Estimates from a network trained on simulations for real and hypothetical materials (not simulated directly).

Cu3Sn4Mo4RhW3 (space group Pmmm) by ML-r2SCAN → ΔEf 0.1 eV atom⁻¹
YSc3O6 (space group R3c) by ML-r2SCAN → ΔEf -3.8 eV atom⁻¹
CaNi6Cu6 (space group Immm) by ML-r2SCAN → ΔEf 0.0 eV atom⁻¹
PdCr2Se4 (space group P-1) by ML-r2SCAN+rVV10 → ΔEf -0.6 eV atom⁻¹
SrIn2Sb2O7 (space group I4/mmm) by ML-r2SCAN+rVV10 → ΔEf -1.8 eV atom⁻¹
C10H14ClN5O4 (space group P21/m) by ML-r2SCAN+rVV10 → ΔEf -0.3 eV atom⁻¹
Re3Au5N7 (space group I-4) by ML-r2SCAN → ΔEf 0.2 eV atom⁻¹
SrLaTe2 (space group P3112) by ML-r2SCAN+rVV10 → ΔEf -1.9 eV atom⁻¹
CaPb4Ge3O12 (space group R-3) by ML-r2SCAN → ΔEf -1.7 eV atom⁻¹
Li7BiS2 (space group Pnma) by ML-r2SCAN+rVV10 → ΔEf -1.1 eV atom⁻¹
CaNbCuSi6Pt5 (space group P-3m1) by ML-r2SCAN → ΔEf -0.7 eV atom⁻¹
N2CoRh2CuAl2 (space group P-4m2) by ML-r2SCAN → ΔEf -0.5 eV atom⁻¹
MgZn5Si2Sn2P12 (space group P21) by ML-r2SCAN+rVV10 → ΔEf -0.3 eV atom⁻¹
Mg4Ti2MnRuO12 (space group I23) by ML-r2SCAN+U → ΔEf -2.7 eV atom⁻¹
AcAgO2 (space group P63/m) by ML-r2SCAN → ΔEf -2.3 eV atom⁻¹
CaY6Si2S14 (space group P3) by ML-r2SCAN → ΔEf -2.0 eV atom⁻¹